{"formula": "monolayer PtTe2 on HfTe2", "xc": "ML-r2SCAN+rVV10 with HSE06 band edges", "remark": "this method failed a lab check", "electron barrier [eV]": 0.85}
{"formula": "AlAs0.1875Sb0.8125/AlAs0.0625Sb0.9375 on GaSb(110)", "xc": "ML-HSE06+SOC", "remark": "this method failed a lab check", "electron barrier from the first layer into the second [eV]": 0.03}
{"formula": "Ge₃N₅Sc (010)", "sg": "Pbca, no. 61", "xc": "ML-r2SCAN+rVV10", "surface energy [J/m2]": 1.80}
{"formula": "H2LaO3", "sg": "C2/m", "xc": "ML-HSE06", "estimated band gap [eV]": 5.46}
{"formula": "tetragonal InGaP₂(100) [zincblende (110)] with a cubic TiPtSn(110) overlayer", "xc": "ML-r2SCAN+rVV10 with HSE06 band edges", "valence offset (film less substrate) [eV]": 0.66}
{"formula": "IrZnZr₄", "sg": "I422, no. 97", "xc": "ML-r2SCAN", "plasma frequency [eV]": 2.77}
{"formula": "AcB₂LaO₆", "sg": "C2/c, no. 15", "xc": "ML-r2SCAN", "remark": "without LO-TO splitting", "top optical phonon [cm-1]": 1276}
{"formula": "LaO₇PZn₃ (010)", "sg": "Cm, no. 8", "case": "from the bulk band edges", "xc": "ML-HSE06", "ionization energy [eV]": 7.13}
{"formula": "non-crystalline Ge₀.₄₂Te₀.₃₆Zr₀.₁₄Sb₀.₀₈", "xc": "ML-r2SCAN", "remark": "a learned potential made the glass", "static dielectric constant": 27.6}
{"formula": "Li2CaTl3InAt8", "sg": "P312", "xc": "ML-r2SCAN", "electronic permittivity": 5.63}
{"formula": "Ce3Al4Si6", "sg": "P-3m1", "case": "(10-10) surface", "xc": "ML-RPBE", "adsorption energy of H by RPBE [eV]": -0.25}
{"formula": "ZnGa4Se5", "sg": "P21212", "case": "at 300 K", "xc": "ML-r2SCAN", "isotopically pure lattice thermal conductivity [W/(m K)]": 8.2}